Surrogate-model predictions

According to ML-predicted r2SCAN, Cr interstitial, q = 0 in Ge (space group Fd-3m) (diamond-cubic) has a rate-limiting migration barrier of 0.6 eV.
At the ML-estimated r2SCAN level, substitutional Cd on the C sublattice diffusing with a C vacancy carrying total charge +1 in C (diamond-cubic) shows a migration energy of 8.04 eV.
According to ML-estimated r2SCAN, Mo interstitial, q = +4 in GaP (zinc-blende) has an activation energy for migration of 1.72 eV.
According to ML-r2SCAN, F on As moving with a neighbouring V_As [+3] in AlAs (space group F-43m) (zinc-blende) has a kinetic barrier to long-range diffusion of 2.38 eV.
At the estimated r2SCAN level, mobile interstitial W carrying total charge 0 in Al2O3 (space group R-3c) (corundum) shows a migration barrier of 2.58 eV.
At the ML-predicted r2SCAN level, I in interstitial configuration in the -1 charge state in HfSiO4 (space group I41/amd) (zircon-type) shows a migration energy of 0.29 eV.
According to ML-r2SCAN, P(i)(+5) in SiO2 (α-quartz) has a hopping barrier for long-range diffusion of 1.44 eV.
At the ML-predicted r2SCAN level, In atom at an interstitial site with charge +1 in tetragonal SrTiO3 shows a diffusion barrier of 1 eV.
According to estimated r2SCAN, W hopping via vacancies in BeO (space group P63mc) (wurtzite, on Be's site, paired with a vacancy of Be, charge -2) has a hopping barrier for long-range diffusion of 2.5 eV.
According to ML-estimated r2SCAN, Zn_Si bound to a nearest-neighbour Si vacancy in NiSi (space group Pnma) (orthorhombic) has a migration barrier of 1.75 eV.
At the ML-predicted r2SCAN level, Co_int^+3 in SiC (space group F-43m) (3C) shows a hopping barrier for long-range diffusion of 3.46 eV.
According to surrogate r2SCAN, diffusing Br interstitials carrying total charge +3 in LaAlO3 (space group R-3c) (rhombohedral) has a migration barrier of 1.99 eV.
According to ML-estimated r2SCAN, Ta interstitial [+1] in GaSb (space group F-43m) (zinc-blende) has a kinetic barrier to long-range diffusion of 1.23 eV.
At the ML-estimated r2SCAN level, Au-site Zr with an adjacent Au vacancy in fcc Au shows a hopping barrier for long-range diffusion of 0.7 eV.
At the surrogate r2SCAN level, the 0 state of Hf_Zn bound to a nearest-neighbour Zn vacancy in ZnS (zinc-blende) shows a kinetic barrier to long-range diffusion of 1.65 eV.
According to ML-HSE06, migration of interstitial Pt in ZnTe (space group F-43m) (zinc-blende, charge 0) has a diffusion barrier of 0.59 eV.
According to ML-predicted r2SCAN, Mo on interstitial sites with charge +2 in rutile TiO2 has a hopping barrier for long-range diffusion of 1.62 eV.
According to estimated r2SCAN, Ba_Mg with a neighbouring V_Mg [-2] in MgO (rock-salt) has a migration barrier of 2.82 eV.
According to surrogate HSE06, interstitially diffusing Co carrying total charge +1 in garnet Y3Al5O12 has a migration barrier of 0.62 eV.
According to surrogate HSE06, the +3 state of mobile interstitial B in Si (space group Fd-3m) (diamond-cubic) has a migration barrier of 0.68 eV.
According to ML-estimated r2SCAN, Al(i) with charge +3 in Cu2O (cuprite) has a migration barrier of 0.66 eV.
At the ML-estimated r2SCAN level, Pd_int in charge state +1 in wurtzite AlN shows a rate-limiting migration barrier of 0.92 eV.
According to surrogate r2SCAN, Ge(B) diffusing via V(B) in charge state -1 in zinc-blende BAs has a migration barrier of 3.55 eV.
At the estimated HSE06 level, Ge_i [0] in fluorite CaF2 shows a kinetic barrier to long-range diffusion of 0.81 eV.
According to surrogate HSE06, diffusing B interstitials carrying total charge +3 in bixbyite Y2O3 has a migration enthalpy of 2.09 eV.
At the ML-estimated r2SCAN level, the C interstitial with charge 0 in In2O3 (space group Ia-3) (bixbyite) shows a long-range migration barrier of 2.22 eV.
At the estimated r2SCAN level, As on the C site paired with a C vacancy in rock-salt TiC shows a diffusion barrier of 4.59 eV.
At the ML-estimated r2SCAN level, the Li_Zr-V_Zr pair in ZrN (space group Fm-3m) (rock-salt) shows a migration energy of 2.94 eV.
According to surrogate HSE06, the -1 state of interstitial Au atoms in ZrO2 (space group P42/nmc) (tetragonal) has a migration enthalpy of 1.3 eV.
According to estimated HSE06, interstitial Ca atoms in the +2 charge state in crystalline InGaZnO4, with Ga and Zn ordered in rows has a migration barrier of 1.09 eV.
At the surrogate HSE06 level, B-site Be with an adjacent B vacancy in the -4 charge state in BN (zinc-blende) shows a migration barrier of 2.99 eV.
At the ML-predicted r2SCAN level, Ti_i^+3 in InP (zinc-blende) shows a rate-limiting migration barrier of 1.6 eV.